Machine-learning estimates, not calculations

We ran surrogate r2SCAN+rVV10 on TaN(112̄0) (P6̄2m) on an orthorhombic Ba₅Sb₄(100) substrate (remark: this method failed a lab check: work of separation) and found that its work of separation is 1.34 J m-2.